SnMgAg₂S₄ in I4̄, #82 was studied in ML-r²SCAN, where its lattice contribution to the thermal conductivity at 300 K (directional average, single isotope per element, r2SCAN + BTE) equals 0.71 W m⁻¹ K⁻¹.
Within ML-r2SCAN+rVV10 with HSE06 band edges, the MoSi₂(110)/monolayer MoTe₂ junction (remark: this method failed a lab check) is found to have a Schottky barrier to the conduction band of 0.51 eV.
Rh₄Pt₂Ru₃ in I4/mmm, #139 was studied in ML-PBEsol, where its electron-phonon resistivity at 300 K equals 11.5 μΩ-cm.
CdTlCsBr₄ in P2₁/m, #11 was studied in ML-r2SCAN+rVV10, where its bulk elastic modulus equals 14.5 GPa.
The (10-10) surface of Sc3NiAl3Ge2 in P-62m was studied in ML-r²SCAN, where its electron work function equals 3.33 eV.
Ni2ZnSiTeSe3 in Cm was studied in ML-r²SCAN, where its electronic contribution to the dielectric constant from r2SCAN equals 12.3.
Within ML-r2SCAN+rVV10, a Cu₃Au(111)/Ti₂N(111) stack (remark: this method failed a lab check) is found to have an interfacial work of separation of 2.71 J/m^2.
Mo2HfCoPt4 in P4/mmm was studied in ML-r²SCAN, where its rigidity modulus equals 122 GPa.
Co₄Fe₃GaP₄O₂₀ in Pnma, #62 was studied in ML-r2SCAN+U (remark: without LO-TO splitting), where its ω_max(Γ) equals 1131 cm⁻¹.
amorphous Si57Al25Y18 oxynitride with 36% N was studied in ML-r²SCAN (remark: a learned potential made the glass), where its energy of formation equals -2.39 eV atom⁻¹.
Within ML-r2SCAN+rVV10, AgZn2InSe4 in Cm is found to have a ΔE_f of -0.62 eV atom⁻¹.
Within ML-r2SCAN+rVV10 with HSE06 band edges, a Ba₃Nb₂O₈(011̄2)/Ba₃As₁₄(010) heterostructure is found to have a valence band lineup (Ba₃Nb₂O₈ measured from Ba₃As₁₄) of -2.63 eV.
Within ML-r²SCAN, a dilute Sr solute in Np in P63/mmc is found to have a dissolution energy from the elemental solute of 1.88 eV.
Within ML-r2SCAN+rVV10 with HSE06 band edges, the VN(100)/monolayer antimonene junction (remark: this method failed a lab check) is found to have a Schottky barrier to the conduction band of 0.44 eV.
Within ML-HSE06 + spin-orbit coupling, InAs/In₀.₇₅Al₀.₀₆₂₅Ga₀.₁₈₇₅As, (110) orientation, at the in-plane lattice constant of InAs (remark: this method failed a lab check) is found to have a conduction band lineup (In₀.₇₅Al₀.₀₆₂₅Ga₀.₁₈₇₅As measured from InAs) of 0.01 eV.
Within ML-r²SCAN, Pt₃Ag₂ in Cmcm, #63 is found to have an estimated bandgap of 0.00 eV.